{"formula": "I4/mmm Pt2Si (101) on a P63/mmc MnSb (10-10) substrate", "xc": "ML-r2SCAN+rVV10", "V_CPD [eV]": 0.4}
{"formula": "tetragonal Ti5Cu3", "sg": "P4/mmm", "xc": "ML-DFT (r2SCAN)", "longitudinal acoustic velocity [km/s]": 5.9}
{"formula": "tetragonal CaTaRhP2", "sg": "I-4m2", "xc": "ML-DFT (r2SCAN)", "second-order elastic constant C66 [GPa]": 74}
{"formula": "tetragonal NiCo2Zn", "sg": "P4/mmm", "xc": "ML-DFT (r2SCAN)", "volume-normalized absorption cross section of a small nanosphere in water (400–700 nm) [μm²/μm³]": 17}